Estimated by a model fitted to DFT

Within ML-HSE06, an O monovacancy next to Be on the Hf site in monoclinic HfO2 (P2_1/c, #14) is found to have an E_b (E_F = E_v + E_g/2, > 0 is attractive) of 2.28 eV.
S on the O site next to Cu on the Si site in low quartz (SiO2) was studied in ML-estimated HSE06, where its E_b ((Cu_Si-S_O)^-1 from Cu_Si^-1 + S_O^0, > 0 is attractive) equals 3.71 eV.
Sc on the W site next to F on the Se site in 2H-WSe2 (P6_3/mmc, #194) was studied in surrogate HSE06, where its E_b ((F_Se-Sc_W)^0 from F_Se^+1 + Sc_W^-1, > 0 is attractive) equals 1.6 eV.
Within ML-estimated HSE06, N on the S site next to C on the Mo site in 2H-MoS2 is found to have an E_b ((C_Mo-N_S)^0 from C_Mo^0 + N_S^0, > 0 is attractive) of 0.31 eV.
Within ML-estimated HSE06, the Cl interstitial next to Ta on the Ge site in alpha-quartz GeO2 is found to have an E_b ((Ta_Ge-Cl_i)^0 from Ta_Ge^+1 + Cl_i^-1, > 0 is attractive) of 1.58 eV.
Ni on the Al site next to K on the Al site in theta-Al2O3 was studied in ML-predicted HSE06, where its E_b (neutral defects, > 0 is attractive) equals 0.96 eV.
As on O's site next to Lu on La's site in hexagonal La2O3 (P-3m1) was studied in surrogate HSE06, where its E_b ((As_O-Lu_La)^+7 from As_O^+7 + Lu_La^0, > 0 is attractive) equals 0.75 eV.
Interstitial Ga next to interstitial Ga in hexagonal GaN was studied in ML-HSE06, where its E_b ((Ga_i-Ga_i)^+1 from Ga_i^+1 + Ga_i^+1 + e⁻, > 0 is attractive) equals 1 eV.
A vanadium substitutional next to a Te substitutional in diamond cubic Si was studied in ML-HSE06, where its E_b ((Te_Si-vanadium_Si)^0 from Te_Si^0 + vanadium_Si^0, > 0 is attractive) equals 1.45 eV.
The vanadium interstitial next to Ru on the C site in 4H-SiC was studied in ML-predicted HSE06, where its E_b ((Ru_C-vanadium_i)^+5 from Ru_C^+3 + vanadium_i^+2, > 0 is attractive) equals -1.12 eV.
Within estimated HSE06, the F interstitial next to Al on the Ga site in zinc-blende GaAs is found to have an E_b ((Al_Ga-F_i)^-1 from Al_Ga^0 + F_i^-1, > 0 is attractive) of 0.23 eV.
Within estimated HSE06, a Be substitutional next to a B substitutional in diamond-cubic Ge is found to have an E_b ((B_Ge-Be_Ge)^-3 from B_Ge^-1 + Be_Ge^-2, > 0 is attractive) of -0.87 eV.
Mn on Al's site next to Mn on Al's site in wurtzite AlN (P63mc) was studied in ML-estimated HSE06, where its E_b ((Mn_Al-Mn_Al)^-1 from Mn_Al^-1 + Mn_Al^0, > 0 is attractive) equals 0.44 eV.
Within surrogate HSE06, Ga on the Sn site next to Ca on the Sn site in rutile SnO2 (P4_2/mnm, #136) is found to have an E_b ((Ca_Sn-Ga_Sn)^-3 from Ca_Sn^-2 + Ga_Sn^-1, > 0 is attractive) of -0.7 eV.
The Cl interstitial next to Sr on the Zr site in monoclinic ZrO2 was studied in ML-estimated HSE06, where its E_b ((Sr_Zr-Cl_i)^+1 from Sr_Zr^0 + Cl_i^+1, > 0 is attractive) equals 1.08 eV.
Within ML-HSE06, Ga on P's site next to I on P's site in zinc-blende InP (F-43m) is found to have an E_b ((Ga_P-I_P)^+1 from Ga_P^-1 + I_P^+2, > 0 is attractive) of 0.62 eV.
Within surrogate HSE06, K on the Si site next to Bi on the Si site in zinc-blende SiGe (F-43m, #216) (ordered alloy) is found to have an E_b ((Bi_Si-K_Si)^-1 from Bi_Si^+1 + K_Si^-2, > 0 is attractive) of 0.65 eV.
Within ML-HSE06, the O interstitial next to an Al substitutional in cubic diamond (C) is found to have an E_b ((Al_C-O_i)^+1 from Al_C^+1 + O_i^0, > 0 is attractive) of 3.23 eV.
Within surrogate HSE06, a N monovacancy next to Ta on the Si site in β-Si3N4 (P6_3/m, #176) is found to have an E_b ((Ta_Si-V_N)^-2 from Ta_Si^-1 + V_N^-1, > 0 is attractive) of 3.44 eV.
Within surrogate HSE06, Cu on Ga's site next to interstitial Cu in zinc-blende GaP (F-43m) is found to have an E_b (n-type limit, E_F = E_c, > 0 is attractive) of 0.65 eV.
Si on the Sb site next to Re on the Ga site in zinc-blende GaSb was studied in ML-predicted HSE06, where its E_b (neutral defects, > 0 is attractive) equals 0.64 eV.
C on the B site next to As on the B site in h-BN was studied in ML-predicted HSE06, where its E_b (neutral defects, > 0 is attractive) equals 0.42 eV.
Interstitial In next to the F interstitial in bixbyite In2O3 was studied in estimated HSE06, where its E_b ((F_i-In_i)^+2 from F_i^-1 + In_i^+3, > 0 is attractive) equals 1.51 eV.
Mg on Ga's site next to Sn on Ga's site in InGaZnO4 (P2/m) (an ordered alloy) was studied in ML-estimated HSE06, where its E_b ((Mg_Ga-Sn_Ga)^+1 from Mg_Ga^0 + Sn_Ga^+1, > 0 is attractive) equals 0.11 eV.